Estimates, from a fitted model

Typical value at room temperature, ML-estimated elastic constant C11 of Fe0.42Mn0.58: 200 GPa

ML-estimated elastic constant C11 (Pr2Tc2O7): 306 gigapascals

The ML-estimated C_11 of RhCO3 equals 249 GPa.

Just to confirm, the room-temperature ML-estimated stiffness coefficient C11 of N1.6O0.4 is 7.7 gigapascals.